Estimates, from a fitted model

# ML-estimated band-gap energy [eV]; ML-estimated volume modulus [GPa]; ML-estimated Debye θ [K]; ML-estimated atomic volume Ω [Å³]; ML-estimated thermal conductivity [W/mK]
Na3 O8 P2 Y1 is 7.2 68 490 12.53 1.98
I5 P1 is 1.9 8.5 97.0 41.4 0.79
Cd3.96Hg0.04N2I3 is 2.1 38.5 154 25.6 1.28
Sn<sub>0.22</sub>SeGe<sub>0.78</sub> is 1.0 35.3 206 24.1 0.83
RbCrAsClO5 is 1.9 22.6 245 18.04 2.08
Hg1 Mo1 O6 Pb2 is 3.1 40.4 184 16.55 0.95
SrPdTeS6 is 1.3 36.9 230 23.7 1.76
As<sub>0.7</sub>Ge<sub>0.3</sub>S (No. 15) is 2.2 13.5 193 25.0 1.98
Ti5Zn2Ag2P2O18 is 2.8 128 433 11.90 1.39
Cs2 O11 V4 is 2.1 40.4 290 16.80 1.60
As3 Mg4 Na1 is 1.5 41.1 324 23.3 3.31
Nd1 O3 Tl2 (No. 65) is 2.2 57 199 18.42 1.37
Si0.084Ge0.891Sn0.0238Al0.0013 is 0.69 75 359 22.7 8.1
K1 Na2 O4 P1 is 6.1 48.6 427 13.65 1.58
Ba<sub>0.02</sub>Eu<sub>0.98</sub>O (No. 225) is 1.1 109 344 17.13 2.47
K1 P4 Sn3 is 1.3 35.7 253 26.3 2.59
Br6 Cs3 Sb1 is 2.8 11.3 110 41.3 0.292
Ag0.86Cu1.14SeI6 is 1.1 17.7 124 34.3 0.55
Bi16 Cd3 K2 O28 is 2.7 51 221 17.05 1.04
Nd2O7W2 is 0.41 165 410 12.88 3.29
Cs1 Cu1 Dy2 S4 is 2.0 57 255 24.2 1.23
As<sub>0.8</sub>P<sub>0.2</sub> (No. 64) is 0.15 30.7 215 22.0 6.8
ZnBaHo2C2O9 is 5.4 101 387 12.39 1.51
KAl<sub>0.8</sub>Ga<sub>0.2</sub>H<sub>4</sub> is 5.4 13.1 309 15.09 2.16